Na(110)/rock salt-structured CaO(110) interface by ML-r²SCAN+rVV10 (remark: this method failed a lab check) → ideal work of separation 0.9 J/m²